Values estimated by a neural network for possibly hypothetical materials (not calculations).

ML-r2SCAN run on Y3ZrIn3Sn2 in P-62m finished: compression modulus = 72 GPa
ML-r²SCAN+rVV10 run on CdHg2I6 in Fdd2 finished: elastic shear modulus = 5 GPa
ML-r²SCAN+rVV10 run on monolayer ZrS3/ZrSiSe finished: unrelaxed work of adhesion = 0.3 J/m^2
ML-PBE0 run on C7H15NO5 in P21 finished: ε_s = 4.1
ML-r2SCAN run on Mo2B on top of diamond(111) finished: interface energy per unit area = 3.8 J/m^2
ML-r²SCAN+rVV10 run on amorphous Si17Se74Hf9 (remark: a learned potential made the glass) finished: mass density ρ_m = 4.2 g/cm3
ML-r2SCAN run on Ta in Im-3m, dilute Al solute finished: heat of solution ΔH_sol from the pure element = -0.4 eV
ML-r2SCAN run on Sr3Mg3Ga8Pb2O20 in P4/mmm finished: predicted E_gap = 3.0 eV
ML-r²SCAN+U run on Gd3NaO6 in P-1, (012) surface finished: surface formation energy = 0.8 J/m^2
ML-r²SCAN+rVV10 with HSE06 band edges run on V2MoO8(010) (Cmm2)/InP(110) (F-43m), coincidence cell 2 finished: ΔE_v (film relative to the substrate) = -1.2 eV
ML-r²SCAN+rVV10 run on monolayer InSe on Ir(110) finished: unrelaxed work of adhesion = 2.1 J/m^2
ML-r²SCAN with HSE06 band edges run on Zn on top of O-terminated diamond(001) (remark: this method failed a lab check) finished: electron Schottky barrier = 3.4 eV